# Neural-network predictions for possibly hypothetical materials (not first-principles results)

Within ML-r²SCAN, BiSn/HfO2 (remark: a learned potential made the glass) is found to have a unrelaxed work of separation of 0.27 J/m².